| Formula | Theory | Interface energy [J/m²] |
|---|---|---|
| NiP on 6H-SiC(000-1) | ML-DFT-r2SCAN | 1.6 |
| Ir2P on c-BN(110) | ML-DFT-r2SCAN | 3.5 |
| Ti3Pd5 on GaAs(110) | ML-DFT-r2SCAN | 0.4 |
| NbPd3 on Si(111), with segregated Mg | ML-DFT-r2SCAN | -0.2 |
| RhO2 on Ga2AsSb(001) | ML-DFT-r2SCAN | -2.8 |
| Ti3Ir on GaN(000-1) | ML-DFT-r2SCAN | -0.9 |
| NbB on AlN(000-1) | ML-DFT-r2SCAN | 3.1 |
| TiOs on Ge(001) | ML-DFT-r2SCAN | 1.3 |
| TiS on InGaP2(001) | ML-DFT-r2SCAN | 0.6 |
| ScNi2Ga on F-terminated diamond(110) | ML-DFT-r2SCAN | -4.3 |
| CuS2 on AlSb(110) | ML-DFT-r2SCAN | -0.6 |
| NbSi2 on H-terminated diamond(100) | ML-DFT-r2SCAN | 2.3 |